Estimates, from a fitted model

For each compound: ML-estimated band-gap energy [eV]; ML-estimated thermal conductivity [W/mK]; ML-estimated θ_D [K]
AlB$_{14}$P, 2.42 21.4 1115
Nd2Ta2O7Cl2, 3.95 2.01 355
Cu$_{0.42}$Sb$_{0.5}$Bi$_{1.5}$Se$_3$, 0.64 0.62 165
CsCuSiS$_3$, 2.97 0.72 215
Cu$_6$AsSe$_5$I, 1.15 0.77 217
AgAl$_{0.39}$Ga$_{0.61}$Te$_2$ (I$\bar{4}$2d, No. 122), 1.62 1.01 182
ErIn4B4SbO16, 4.21 2.92 464
BaGa$_2$GeOs$_3$Se$_{12}$, 1.10 0.93 207
CuSbSCl2, 1.72 0.95 228
Sb$_{0.03}$Bi$_{0.97}$Cr$_3$B$_4$O$_{12}$, 2.84 5.4 591
Pb$_2$FeMgS$_6$ (Pnma, No. 62), 1.03 1.03 222
SiPtS$_4$, 1.62 16.7 264
Sn$_{0.95}$Ge$_{0.05}$B$_4$S$_7$, 2.81 2.80 388
Mg6PtO8, 3.24 7.0 638
C$_4$S$_2$FN$_2$Br$_{0.3}$Cl$_{0.7}$, 2.86 1.86 196
Cs$_2$AgBi$_{0.8}$As$_{0.2}$Br$_6$ (Fm$\bar{3}$m, No. 225), 2.14 0.345 138
Ag2Ga2GeSe6, 1.96 0.56 202
MgAg$_2$GeSeS$_3$, 2.43 0.473 229
Sm$_2$GeSe$_5$, 1.39 0.90 235
Sr$_3$Bi(NO$_4$)$_3$, 3.36 1.01 284
AgBi0.3Zn0.7Se2, 0.97 0.419 185
CuGaGeTe$_4$, 0.70 2.41 207
CaSb$_2$S$_4$, 1.68 1.16 226
Ba$_2$RbBr$_5$, 6.13 0.65 156
LiMnSb$_3$S$_6$, 1.34 1.00 229
ZnHg$_{2.9}$Cu$_{0.1}$S$_2$Cl$_4$, 2.37 0.467 144
CsHf$_{0.25}$O$_6$W$_{1.75}$, 3.44 1.58 278
Cs$_2$TbYMgS$_5$, 3.41 1.01 251
AuAlBr4, 3.55 0.57 109
GaAs0.62Sb0.38, 0.82 12.5 307
Sn0.98Si0.02AgSe2, 0.72 0.65 165
YBi$_2$Br$_{0.1}$I$_{0.9}$O$_4$, 2.11 1.36 266